At the ML-r²SCAN level, CsK3LiBe2H9 in R-3 shows a hole eff. mass of 3 m₀.

At the ML-r²SCAN level, BiTa(P2O7)2 in P2_1/c, No. 14 shows a hole eff. mass of 7 m₀.

According to ML-r²SCAN, Tl2Ge3(SeO3)6 in P-1, No. 2 has a hole eff. mass of 6 m₀.

At the ML-r²SCAN+U level, Fe2GeTe4PbO16 in P-1, No. 2 shows a hole eff. mass of 5 m₀.

According to ML-r²SCAN+rVV10, In7SiCAs7S32 in P1 has a hole eff. mass of 4 m₀.

According to ML-r²SCAN, Al72PO72N23 in P3m1, No. 156 has a hole eff. mass of 7 m₀.

At the ML-r²SCAN+rVV10 level, RbCaYBr6 in P-31c, No. 163 shows a hole eff. mass of 6 m₀.

According to ML-r²SCAN+rVV10, Cs2Ag2HfO4 in C222, No. 21 has a hole eff. mass of 1.9 m₀.

According to ML-r²SCAN+rVV10, Na2BiSbSe4 in P2_1/m, No. 11 has a hole eff. mass of 0.8 m₀.

According to ML-r²SCAN+rVV10, Ca3As2S6 in P-1, No. 2 has a hole eff. mass of 1.3 m₀.

At the ML-r²SCAN+rVV10 level, Sr4TlSb2I9 in P4mm shows a hole eff. mass of 0.4 m₀.

According to ML-r²SCAN+rVV10, C10H8Br2HgN2S2 in C2/c has a hole eff. mass of 5 m₀.

At the ML-r²SCAN level, Sr2ZnO2BrCl in I4mm, No. 107 shows a hole eff. mass of 0.8 m₀.

At the ML-r²SCAN+U level, Ni5P6TeO24 in R3 shows a hole eff. mass of 15 m₀.

According to ML-r²SCAN, Cu4OF6 in P1, No. 1 has a hole eff. mass of 12 m₀.

At the ML-r²SCAN+rVV10 level, Cs3GaS3 in Cmce, No. 64 shows a hole eff. mass of 7 m₀.

At the ML-r²SCAN+U+rVV10 level, CoMoBr6 in P-31m, No. 162 shows a hole eff. mass of 2.9 m₀.

According to ML-r²SCAN+rVV10, SbO(PO4) in P4/n, No. 85 has a hole eff. mass of 4 m₀.

At the ML-r²SCAN level, HfTi2O6 in P1 shows a hole eff. mass of 3 m₀.

According to ML-r²SCAN+rVV10, SeS2 in P6_3/mmc, No. 194 has a hole eff. mass of 0.7 m₀.

At the ML-r²SCAN+rVV10 level, InAsSe in Pbam shows a hole eff. mass of 0.7 m₀.

At the ML-r²SCAN+U level, MnCrF5 in Immm, No. 71 shows a hole eff. mass of 5 m₀.

According to ML-r²SCAN, K3CaLa3PaRuO12 in P-31c, No. 163 has a hole eff. mass of 12 m₀.

At the ML-r²SCAN+U level, BaV2O4 in Pmmn, No. 59 shows a hole eff. mass of 4 m₀.